At the ML-r2SCAN+rVV10 level, the Cd(0001)/ZrNCl monolayer contact shows a unrelaxed work of separation of 0.4 J/m². According to ML-r2SCAN+rVV10, the TiC(100)/α-In2Se3 monolayer (octahedral In down) contact has a unrelaxed work of separation of 0.6 J/m². According to ML-r2SCAN+rVV10, monolayer InSe on MoSi2(110) has a unrelaxed work of separation of 0.8 J/m². According to ML-r2SCAN+rVV10, monolayer GeS on PtTe2 has a unrelaxed work of separation of 0.3 J/m². According to ML-r2SCAN+rVV10, the Ni(100)/SnS monolayer contact has a unrelaxed work of separation of 2.8 J/m². According to ML-r2SCAN+rVV10, the NiAl(110)/PdSe2 monolayer contact has a unrelaxed work of separation of 2.6 J/m². At the ML-r2SCAN+rVV10 level, monolayer TiS3 on Cd(0001) shows a unrelaxed work of separation of 0.6 J/m². At the ML-r2SCAN+rVV10 level, monolayer α-In2Se3 (octahedral In down) on PdTe2 shows a unrelaxed work of separation of 0.3 J/m². At the ML-r2SCAN+rVV10 level, the Pd(111)/GaSe monolayer contact shows a unrelaxed work of separation of 1.1 J/m². According to ML-r2SCAN+rVV10, the PtTe/HfSe2 monolayer contact has a unrelaxed work of separation of 0.3 J/m². According to ML-r2SCAN+rVV10, monolayer WS2 on PdBi2 has a unrelaxed work of separation of 0.3 J/m². According to ML-r2SCAN+rVV10, the Ca2N/BiOCl monolayer contact has a unrelaxed work of separation of 2.1 J/m². According to ML-r2SCAN+rVV10, the V(110)/MoSi2N4 monolayer contact has a unrelaxed work of separation of 1.1 J/m². According to ML-r2SCAN+rVV10, the Cr(110)/PdS2 monolayer contact has a unrelaxed work of separation of 5.1 J/m². At the ML-r2SCAN+rVV10 level, monolayer ZrNCl on TiS2 shows a unrelaxed work of separation of 0.2 J/m². According to ML-r2SCAN+rVV10, the HfSiS/SnS monolayer contact has a unrelaxed work of separation of 0.3 J/m². According to ML-r2SCAN+rVV10, the CoSi2(111)/phosphorene monolayer contact has a unrelaxed work of separation of 1.3 J/m². According to ML-r2SCAN+rVV10, monolayer α-In2Se3 (octahedral In down) on NiSi2(110) has a unrelaxed work of separation of 0.7 J/m². At the ML-r2SCAN+rVV10 level, the Os(10-10)/SnS2 monolayer contact shows a unrelaxed work of separation of 6.8 J/m². According to ML-r2SCAN+rVV10, the VN(100)/ZrNCl monolayer contact has a unrelaxed work of separation of 0.5 J/m². At the ML-r2SCAN+rVV10 level, the TiSe2/arsenene monolayer contact shows a unrelaxed work of separation of 0.3 J/m². According to ML-r2SCAN+rVV10, the ZrSiS/α-In2Se3 monolayer (octahedral In down) contact has a unrelaxed work of separation of 0.3 J/m². At the ML-r2SCAN+rVV10 level, the Zr(0001)/HfS2 monolayer contact shows a unrelaxed work of separation of 2.9 J/m². According to ML-r2SCAN+rVV10, the Cu(111)/HfS2 monolayer contact has a unrelaxed work of separation of 1.0 J/m².